Estimates from a network trained on simulations (not calculations)

Task: estimate the ML-r2SCAN+rVV10 shifted to the HSE06 gap result for C10H6F2N4 (P-1, no. 2).
Answer: Abbe number 12.6